Neural-network predictions for possibly hypothetical materials:

| formula | functional | E$_c$ − E$_F$ at the interface [eV] |
|---|---|---|
| Ni(001) coating on SnO$_2$(110) (rutile type) | ML-r2SCAN+rVV10 with HSE06 band edges | -0.09 |
| Al(111) coating on V$_2$O$_5$(001) (shcherbinaite type) | ML-r2SCAN+rVV10 with HSE06 band edges | 0.39 |
| Ni(111) coating on SrF$_2$(110) (fluorite type) | ML-r2SCAN+rVV10 with HSE06 band edges | 3.96 |
| TiN(001) on LiNbO3(11−20) (lithium niobate structure) | ML-r2SCAN+rVV10 with HSE06 band edges | 0.77 |
| Li(110) coating on SrHfO$_3$(001) (orthorhombic perovskite type) | ML-r2SCAN+rVV10 with HSE06 band edges | 0.92 |
| Cr(110) on YF3(111) (β-YF3 structure) | ML-r2SCAN+rVV10 with HSE06 band edges | 3.52 |
| Na(110) coating on TiO$_2$(001) (anatase structure) | ML-r2SCAN+rVV10 with HSE06 band edges | -0.11 |
| Pb(111) coating on Y$_2$SiO$_5$($\bar{1}$11) (X2 oxyorthosilicate type) | ML-r2SCAN+rVV10 with HSE06 band edges | 2.93 |
| Ni(111) coating on NaF(001) (rock salt type) | ML-r2SCAN+rVV10 with HSE06 band edges | 4.02 |
| Ba(110) coating on MgO(110) (rock salt type) | ML-r2SCAN+rVV10 with HSE06 band edges | 2.16 |
| Co(0001) on Sr-ended SrZrO3(010) (orthorhombic perovskite structure) | ML-r2SCAN+rVV10 with HSE06 band edges | 1.76 |
| Pb(111) coating on Sr-ended SrHfO$_3$(010) (orthorhombic perovskite type) | ML-r2SCAN+rVV10 with HSE06 band edges | 2.75 |
| Ir(111) coating on Sc$_2$Si$_2$O$_7$(110) (thortveitite type) | ML-r2SCAN+rVV10 with HSE06 band edges | 2.47 |
| Sn(100) coating on CaMoO$_4$(001) (scheelite type) | ML-r2SCAN+rVV10 with HSE06 band edges | 0.61 |
| In(101) coating on Sc$_2$Si$_2$O$_7$(111) (thortveitite type) | ML-r2SCAN+rVV10 with HSE06 band edges | 1.91 |
| CuZn(110) coating on Li$_2$O(111) (antifluorite type) | ML-r2SCAN+rVV10 with HSE06 band edges | 5.25 |
| Pt(001) coating on AlPO$_4$(10$\bar{1}$2) (berlinite type) | ML-r2SCAN+rVV10 with HSE06 band edges | 3.66 |
| Mo(110) coating on In$_2$O$_3$(11$\bar{2}$0) (corundum structure) | ML-r2SCAN+rVV10 with HSE06 band edges | -0.74 |
| Pt(111) on MoO3(100) (molybdite structure) | ML-r2SCAN+rVV10 with HSE06 band edges | 0.38 |
| Pd(001) coating on Al$_2$O$_3$(11$\bar{2}$0) (corundum structure) | ML-r2SCAN+rVV10 with HSE06 band edges | 3.82 |
| Cd(0001) on NaF(001) (rock salt structure) | ML-r2SCAN+rVV10 with HSE06 band edges | 3.68 |
| Mo(110) coating on ZrO$_2$(110) (polar orthorhombic hafnia structure) | ML-r2SCAN+rVV10 with HSE06 band edges | 1.60 |
| Cu$_3$Au(111) coating on Sc$_2$O$_3$(110) (bixbyite type) | ML-r2SCAN+rVV10 with HSE06 band edges | 2.53 |
| Pt(111) coating on C(111) (diamond structure) | ML-r2SCAN+rVV10 with HSE06 band edges | 3.94 |
| Nb(110) coating on Si-ended La$_2$SiO$_5$(010) (X1 oxyorthosilicate type) | ML-r2SCAN+rVV10 with HSE06 band edges | 1.64 |
| NiAl(110) on CaO(001) (rock salt structure) | ML-r2SCAN+rVV10 with HSE06 band edges | 2.33 |
| Bi(0001) on ZnF2(100) (rutile structure) | ML-r2SCAN+rVV10 with HSE06 band edges | 0.47 |
| Au(111) on KBr(110) (rock salt structure) | ML-r2SCAN+rVV10 with HSE06 band edges | 3.06 |
| Pd(001) coating on GeO$_2$(100) (rutile structure) | ML-r2SCAN+rVV10 with HSE06 band edges | 0.01 |
| Co(0001) coating on MgTiO$_3$(10$\bar{1}$4) (ilmenite type) | ML-r2SCAN+rVV10 with HSE06 band edges | 1.20 |
| CuPd(110) coating on BaO(001) (rock salt type) | ML-r2SCAN+rVV10 with HSE06 band edges | 1.80 |
| Os(0001) coating on CdF$_2$(110) (fluorite type) | ML-r2SCAN+rVV10 with HSE06 band edges | 0.82 |